ML-DFT-HSE06 predicts that a native S interstitial (Sᵢ) in CaZn₁₅S₁₆ [P3m1, trigonal] (remark: further charges may be stable) has a (0/-) level relative to the valence band maximum of 2.37 eV.

an ML model of the study of adsorption in HSE06 (starting from r2SCAN's structures) gives a (0001) slab of cadmium metagermanate [R3̄, rhombohedral] a fluorine adsorption energy calculated with the HSE06 hybrid functional of 2.17 eV.

ML-r2SCAN with HSE06 band edges gives ZrNi3 on 4H-SiC(0001) (remark: this method failed a lab check) an electron Schottky barrier of 1.47 eV.

ML-r2SCAN with HSE06 band edges predicts that VIr on InAlAs2(001) (remark: this method failed a lab check) has an electron Schottky barrier of 0.59 eV.

ML-r2SCAN+rVV10 gives a La (111) coating on ZnF₂ (100) (rutile type) (remark: this method failed a lab check) a work of interfacial separation per unit area of 2.47 J/m^2.

ML-r2SCAN+rVV10 gives a pair of Hf_Se and Se_Hf antisite defects in HfSnSe₄ [P2/c, monoclinic] (charge: 0) an antisite pair formation energy (nearby sites) of 4.60 eV.

ML-r2SCAN+rVV10 predicts that ordered SnTe₀.₂₅Se₀.₇₅ [R3m, rhombohedral] has an average linear thermal expansion coefficient at 300 K of 13.5 ppm/°C.

ML-DFT-r2SCAN gives the interface between crystalline Hf₃AgN₄ and a-Al₂O₃ (remark: a learned potential made the glass; this method failed a lab check) an effective work function of 4.43 eV.